Machine-learning estimates:

Compound; Space group; System; Method; Remark; Transition level above valence band (0/-1) [eV]
YCuSe2; P3m1, trigonal; substitutional nitrogen impurity at the selenium site (N_Se); ML-DFT-HSE06; further charges may be stable; 0.02